Estimates, from a fitted model

For each compound: ML-estimated Debye temperature [K]; ML-estimated atomic volume Ω [Å³]
Ni0.765Co0.085V2Se4, 268, 17.91
P21/c V2Zn(PO5)2, 538, 11.32
ordered Eu$_{3}$ZnSi$_{1.5}$Ge$_{0.5}$, 238, 26.4
Cd(MnGa)6, 364, 15.01
P21/c Ba2LuIrO6, 384, 14.34
MnCoN (manganese cobalt nitride), 496, 10.02
NaTa$_{4}$Mn$_{3}$O$_{12}$ (sodium tantalum manganese oxide), 440, 11.72
B2Si5Pt6, 287, 13.42